compound & space group & system & method & remark & result \\
\hline
Na2O3Pb2 & No. 199 & - & ML-r2SCAN+rVV10 & - & shear modulus 19.2 GPa \\
Ga5Sb3Te3(101) surface & No. 25 & - & ML-r2SCAN+rVV10 & - & ionization energy 5.07 eV \\
Ge3LaOs & No. 107 & - & ML-hybrid DFT (HSE06) & - & estimated band gap 0.00 eV \\
lanthanum aluminum hafnium tantalum oxide glass (Al/(La+Al+Hf+Ta) = 0.29, Hf/(La+Al+Hf+Ta) = 0.27, Ta/(La+Al+Hf+Ta) = 0.08) & - & - & ML-r2SCAN+rVV10 & a learned potential made the glass & formation energy -3.57 eV/atom \\
Ca2N6Si2Sr3 & No. 15 & - & ML-DFT (r2SCAN) & - & mean lattice thermal conductivity with one isotope of each element at 300 K by the Boltzmann equation in r2SCAN 2.85 W/(m K) \\
CLa4 & No. 221 & La/C site exchange, charge: 0 & ML-DFT (r2SCAN) & - & energy to exchange two nearby atoms 3.77 eV \\
Pd5Cu3 & Ama2 & - & ML-r2SCAN+rVV10 & - & formation energy -0.07 eV/atom \\
zirconium tantalum yttrium oxide glass (Ta/(Zr+Ta+Y) = 0.38, Y/(Zr+Ta+Y) = 0.2) & - & - & ML-r2SCAN with HSE06's shift & a learned potential made the glass; this method failed a lab check & estimated Tauc gap 4.90 eV \\
a-SiO2/a-HfO2 (oxide layer: 50% Sm + 50% Pr) & - & - & ML-DFT (r2SCAN) & a learned potential made the glass; this method failed a lab check; the HfO2 is largely crystalline & threshold shift -0.565 V \\
SiAlON glass (35.1 at.% Si, 6.7 at.% Al, 14 at.% O and 44.2 at.% N) & - & - & ML-r2SCAN+rVV10 & a learned potential made the glass & formation energy -1.51 eV/atom \\
CCa3O5 & No. 15 & - & ML-DFT (r2SCAN) & - & electronic permittivity by r2SCAN 3.07 \\
silicon aluminum hafnium oxide glass (Al/(Si+Al+Hf) = 0.42, Hf/(Si+Al+Hf) = 0.12) & - & - & ML-r2SCAN with HSE06's shift & a learned potential made the glass; this method failed a lab check & estimated Tauc gap 6.23 eV \\